Machine-learning estimates, not calculations

monoclinic HfO2 (P21/c), vacant Hf site and a single Cu interstitial side by side
functional: ML-predicted HSE06
remark: shallow levels aren't counted
transition level above valence band (+1/-1): 1.42 eV